Rough figures, taken from calculations and perturbed at random

Formula  Space group  Case  Method  Result
wurtzite AlN  P63mc  Ca atom occupying an Al site paired with a Zr_Al substitution  approximate HSE06  thermodynamic +1/0 level above the valence band 1.36 eV
bixbyite Sc2O3  -  single N atom replacing O in the first coordination shell of one Mg atom in place of a host Sc atom  approximate HSE06  binding energy of the complex formed via Mg_Sc(-1) + N_O(0) → Mg_Sc–N_O(-1) -0.09 eV
diamond cubic Si  Fd-3m  Sn on Si's site next to interstitial Fe  approximate HSE06  binding energy (positive if they attract) (between neutral defects) -0.22 eV
HfSiO4  I41/amd  P_Si-Y_Hf pair  approximate HSE06  E(+1/0) − E_VBM -0.33 eV